All results below come from a machine-learned surrogate that estimates what the named method would give; none is a calculation or measurement. Some random noise has been added.

Here the pair binding energy (neutral defects, positive = bound) for vanadium at an interstitial site next to copper on the silicon site in zinc-blende Si0.5Ge0.5 (an ordered alloy) is given by ML-estimated HSE as 2.32 eV.
The binding energy (positive if they attract) (between neutral defects) obtained with ML-estimated HSE for Co$_{\mathrm{i}}$-Cd$_{\mathrm{Ge}}$ in diamond-cubic germanium is 1.3 eV.
The short answer is that the ML-estimated HSE overall cluster binding energy (all species neutral, positive when more stable than the fully separated parts) for the vacancy-dopant cluster In3CV in silicon is 5.0 eV.
Within the ML-estimated HSE approximation, the sequential binding energy (energy with which the preformed neutral cluster holds one further neutral interstitial) for interstitial O held at a vacancy whose nearest neighbours include three Mg in diamond cubic Si takes the value about 3.0 eV.
We consider a pair made of substitutional Re on the Ge site and substitutional vanadium on the Ge site in zincblende SiGe (F-43m, ordered alloy phase), for which the ML-estimated HSE complex binding energy for neutral pair from neutral constituents (> 0 is attractive) is 0.9 eV.
The binding energy (positive if they attract) (between neutral defects) obtained with ML-estimated HSE for Mg on Ge's site next to interstitial Hf in zinc-blende SiGe (F-43m, an ordered alloy) is 2.8 eV.
With ML-estimated HSE, the E_bind (neutral defects, > 0 is attractive) for a pair made of an interstitial Fe atom and an interstitial vanadium atom in diamond-cubic germanium is 2.1 eV.
In ML-estimated HSE, the complex binding energy (neutral pair from neutral constituents, positive = bound) associated with O(Ge)-Al(Ge) in α-Ge is 1.6 eV.
The ML-estimated HSE data give the complex binding energy (positive = bound) for neutral defects for a Ru-on-Ge substitution neighboring a Ba-on-Ge substitution in zinc-blende Si0.5Ge0.5 (atomically ordered alloy) as 1.07 eV.
